Machine-learning estimates, not calculations

ML-estimated r²SCAN+rVV10 predicts that the tetragonal AgTcO$_4$(112)/cubic PbF$_2$(111) interface has a work of separation of 0.44 J/m².
ML-estimated r²SCAN+rVV10 gives I4/mmm WSi2(001) on I4/mcm Nb5Si3(100) a work of separation of 4.18 J/m².
ML-estimated r²SCAN+rVV10 gives the tetragonal MoSi$_2$(001)/tetragonal TiGa$_3$(001) interface a work of separation of 3.15 J/m².
ML-estimated r²SCAN+rVV10 gives the hexagonal AlN(10$\bar{1}$0)/trigonal TiS$_2$(0001) interface a work of separation of 0.79 J/m².
ML-estimated r²SCAN+rVV10 gives I4/mmm VNi3(101) on P-1 CaGe2O5(010) (remark: this method failed a lab check: work of separation) a work of separation of 2.32 J/m².
ML-estimated r²SCAN+rVV10 predicts that the orthorhombic Ag$_3$Sn(021)/orthorhombic TiB(001) interface has a work of separation of 2.55 J/m².
ML-estimated r²SCAN+rVV10 predicts that the hexagonal NiSb(10$\bar{1}$1)/trigonal TiTe$_2$(0001) interface has a work of separation of 1.03 J/m².
ML-estimated r²SCAN+rVV10 gives the cubic LaCd(100)/cubic Fe(110) interface a work of separation of 2.86 J/m².
ML-estimated r²SCAN+rVV10 gives I4/mcm Mo2B(001) on Pm-3m LaMg(100) a work of separation of 3.26 J/m².
ML-estimated r²SCAN+rVV10 gives the cubic LiTl(110)/cubic RuAl(110) interface a work of separation of 2.42 J/m².
ML-estimated r²SCAN+rVV10 predicts that the cubic Pd(111)/hexagonal MnSb(10$\bar{1}$0) interface has a work of separation of 2.85 J/m².
ML-estimated r²SCAN+rVV10 gives the cubic PrPt$_2$(111)/cubic Li$_3$Sb(100) interface (remark: this method failed a lab check: work of separation) a work of separation of 1.92 J/m².